Rough figures, taken from calculations and perturbed at random

We ran approximate HSE06 on a complex of substitutional silicon on the gallium sublattice and interstitial oxygen in InGaZnO4 (P2/m) (an ordered alloy) and found that its binding energy of the +1 complex is -0.13 eV.

We ran approximate HSE06 on a Fe_Ga substitution next to Ge on the Ga site in wurtzite GaN (P63mc) and found that its binding energy (positive if they attract) (Fe_Ga(0) + Ge_Ga(+1) → Fe_Ga–Ge_Ga(+1)) is 0.11 eV.